Within ML-G0W0 with spin-orbit coupling, Be₃TeS₂ [C2/c] is found to have a predicted E_gap of 3.60 eV.

InSbS [Pbam] was studied in ML-HSE06 with spin-orbit coupling, where its predicted E_gap equals 1.31 eV.